Surrogate-model predictions

With ML-r2SCAN meta-GGA, we obtain for the (101) surface of SrCdCl4 in I41/a a surface energy γ of 0.3 J/m^2.